Machine-learning estimates for real and hypothetical materials:

AgHF2 in Pnnm by ML-r2SCAN shifted to the HSE06 gap → n (E ∥ c, λ = 589 nm) 1.60